Compound; Functional; Remark; φBn [eV]
K2HgO2 (001) with a V2B3 (111) overlayer; ML-r²SCAN+rVV10 with HSE06 band edges; this method failed a lab check; 2.15
Fm-3m Ag(111) on Fdd2 Ag2O3(010); ML-r²SCAN+rVV10 with HSE06 band edges; this method failed a lab check; 0.43
Si3Ge (112) [diamond structure (110)] with a Ta6S (001) overlayer; ML-r²SCAN+rVV10 with HSE06 band edges; this method failed a lab check; 0.39
Fm-3m Ag(100) on I-42d CuAlS2(110); ML-r²SCAN+rVV10 with HSE06 band edges; this method failed a lab check; 1.73
GeSb2Te4 (0001) with a ScGe (001) overlayer; ML-r²SCAN+rVV10 with HSE06 band edges; this method failed a lab check; -0.18
cubic ZrO2 (110) with an YSi (010) overlayer; ML-r²SCAN+rVV10 with HSE06 band edges; this method failed a lab check; 0.73
P63/mmc AuSn(10-11) on Pna21 CdP2(100); ML-r²SCAN+rVV10 with HSE06 band edges; this method failed a lab check; 1.20
P63/mmc Zr(10-11) on R-3m BaTiF6(11-20); ML-r²SCAN+rVV10 with HSE06 band edges; this method failed a lab check; 0.44